Learned estimates of DFT results for materials that may not exist

Calculations on a HoPdGa2(112) slab (space group Cmcm, no. 63) with ML-r²SCAN yield a work function of 4.00 eV.
With ML-r²SCAN, we obtain for the (10-1) surface of Yb2Fe2C3 (space group C2/m) a work function of 3.21 eV.
Calculations on a ScTh5(110) slab (space group P4/mmm, no. 123) with ML-r²SCAN yield a work function of 3.31 eV.
Calculations on a Ba2Mg(100) slab (space group P4/mmm, no. 123) with ML-r²SCAN yield a work function of 2.46 eV.
Calculations on a CaAgGa3(041) slab (space group Cmcm, no. 63) with ML-r²SCAN yield a work function of 3.86 eV.
Calculations on a Pd3Pb2Te(001) slab (space group Cmcm, no. 63) with ML-r²SCAN yield a work function of 4.28 eV.
Calculations on a KAg8Ga14(0001) slab (space group P-3m1, no. 164) with ML-r2SCAN+rVV10 yield a work function of 2.28 eV.
Calculations on a Ti9Si12Se2S(010) slab (space group Imm2, no. 44) with ML-r²SCAN yield a work function of 4.93 eV.
Calculations on a Bi2AsO(0001) slab (space group R-3m, no. 166) with ML-r2SCAN+rVV10 yield a work function of 4.11 eV.
Calculations on a Zr2Sc2WN5(0001) slab (space group P-3m1, no. 164) with ML-r²SCAN yield a work function of 5.18 eV.
Calculations on a Mo3As(130) slab (space group P42/n, no. 86) with ML-r²SCAN yield a work function of 4.20 eV.
Calculations on a Ni5SiC2(001) slab (space group Cmcm, no. 63) with ML-r²SCAN yield a work function of 4.91 eV.